{"formula": "YbCO3", "sg": "No. 59", "xc": "ML-r2SCAN", "electron density of states mass [m_e]": 2.55}
{"formula": "Be4Te3S", "sg": "No. 82", "xc": "ML-r2SCAN", "distance to the next conduction band [eV]": 0.40}
{"formula": "Rh5ZnAl4", "sg": "No. 123", "xc": "ML-r2SCAN", "interband ε2 (5 eV)": 5.00}
{"formula": "CsAu3Ga2", "sg": "No. 62", "xc": "ML-r2SCAN", "Young's modulus [GPa]": 53}